Estimated by a model fitted to DFT

Within estimated r2SCAN+rVV10, Li(110)/HfGeO₄(001) (remark: this method failed a lab check: a work of adhesion's change between two substrates) is found to have a reversible work per unit area to separate the interface into two free surfaces of 2.56 J/m2.
Within estimated r2SCAN+rVV10, a cubic TiIr₃(100)/hexagonal Ta₃AlC₂(0001) stack is found to have a work per unit area to separate the interface into two free surfaces of 6.85 J/m2.
a MAX-phase Ti₂GaN(0001)/cubic Ba₂MgWO₆(111) stack was studied in estimated r2SCAN+rVV10 (remark: this method failed a lab check: work of separation), where its work per unit area to separate the interface into two free surfaces equals 1.91 J/m2.
Within estimated r2SCAN+rVV10, a CsCl-type SmRh(110)/tetragonal CuGaSe₂(101) stack (remark: this method failed a lab check: work of separation) is found to have a work per unit area to separate the interface into two free surfaces of 1.91 J/m2.